Machine-learning estimates, not calculations

- Pm-3m ThRh3(100) on Pm-3m CoAl(110): ML-estimated r2SCAN+rVV10 interface separation energy 4.5 J/m^2
- KF (100) on top of MnS (100): ML-estimated r2SCAN+rVV10 interface separation energy 0.7 J/m^2
- Ag₂BaSnS₄ (100) on top of CdCN₂ (011̄2): ML-estimated r2SCAN+rVV10 interface separation energy 0.5 J/m^2
- HgF₂ (111) on top of InN (101̄0): ML-estimated r2SCAN+rVV10 interface separation energy 1.9 J/m^2
- HfW₂ (100) on top of SrPd₂ (110): ML-estimated r2SCAN+rVV10 interface separation energy 3.6 J/m^2
- Fm-3m HgF2(111) on P-3m1 BaMg2P2(0001): ML-estimated r2SCAN+rVV10 interface separation energy 1.8 J/m^2
- PaAs (100) on top of HfTe₃ (001): ML-estimated r2SCAN+rVV10 interface separation energy 1.1 J/m^2
- Sr₃Ti₂O₇ (001) on top of Sr₂Sn (001): ML-estimated r2SCAN+rVV10 interface separation energy 0.6 J/m^2
- Fm-3m NaBr(110) on R-3c Al2O3(0001): ML-estimated r2SCAN+rVV10 interface separation energy 1 J/m^2
- I4/mmm Cs2HgO2(001) on Pa-3 PtAs2(100): ML-estimated r2SCAN+rVV10 interface separation energy 0.4 J/m^2
- Pd₇Se₄ (010) on top of SrMg₂N₂ (101̄1): ML-estimated r2SCAN+rVV10 (remark: this method failed a lab check: work of separation) interface separation energy 1.4 J/m^2
- P6222 NbSi2(10-10) on Cmcm TiSi2(010): ML-estimated r2SCAN+rVV10 interface separation energy 3.4 J/m^2
- Co₂Al₉ (101) on top of PtSb (101̄0): ML-estimated r2SCAN+rVV10 interface separation energy 2 J/m^2
- I-42d ZnSnP2(110) on P63/mmc CuScO2(11-20): ML-estimated r2SCAN+rVV10 interface separation energy 0.9 J/m^2
- Er (0001) on top of PtGe (001): ML-estimated r2SCAN+rVV10 interface separation energy 3.7 J/m^2
- PtGe (101) on top of MnSb (101̄0): ML-estimated r2SCAN+rVV10 interface separation energy 1.7 J/m^2
- δ-NbN (100) on top of IrGe₄ (101̄1): ML-estimated r2SCAN+rVV10 interface separation energy 1.8 J/m^2
- TaSe₃ (102̄) on top of Pt₃Te₄ (0001): ML-estimated r2SCAN+rVV10 interface separation energy 0.3 J/m^2
- P63/mmc Hf2S(10-10) on Fm-3m NdTe(100): ML-estimated r2SCAN+rVV10 interface separation energy 1 J/m^2
- Pm-3m TmTl(110) on P6/mmm SrAg5(11-21): ML-estimated r2SCAN+rVV10 interface separation energy 1.8 J/m^2
- ZrAl₃ (101) on top of Ti₅Se₄ (100): ML-estimated r2SCAN+rVV10 interface separation energy 1.3 J/m^2
- ZrRu (110) on top of Ca₄As₂O (001): ML-estimated r2SCAN+rVV10 (remark: this method failed a lab check: work of separation) interface separation energy 1.6 J/m^2
- P42/mnm GeO2(110) on F-43m CdS(110): ML-estimated r2SCAN+rVV10 interface separation energy 0.4 J/m^2
- TcP₃ (100) on top of BaAu₂P₄ (001): ML-estimated r2SCAN+rVV10 interface separation energy 1.5 J/m^2